Estimated by a model fitted to DFT

When P4/mmm CoPt(101) on Pna21 CdP2(100) is calculated with estimated r2SCAN+rVV10 (remark: this method failed a lab check: work of separation), the W_sep is 1.66 J m-2. When the MoC (11-20) (P-6m2)/CuAlO₂ (11-20) (P6₃/mmc) interface is calculated with estimated r2SCAN+rVV10 (remark: this method failed a lab check: work of separation), the W_sep is 2.49 J m-2. We ran estimated r2SCAN+rVV10 on the TiN (100) (Fm-3m)/Ba₃In₂O₆ (001) (I4/mmm) interface (remark: this method failed a lab check: work of separation) and found that its W_sep is 1.41 J m-2. We ran estimated r2SCAN+rVV10 on the Ti₅Se₄ (110) (I4/m)/MgPd (110) (Pm-3m) interface and found that its W_sep is 1.26 J m-2.